Machine-learning estimates, not calculations

crystal & theory & W$_{sep}$ [J m⁻²] \\
\hline
Y$_{2}$BiO$_{2}$(101) on top of HoHg(100) & surrogate r2SCAN+rVV10 & 2.26 \\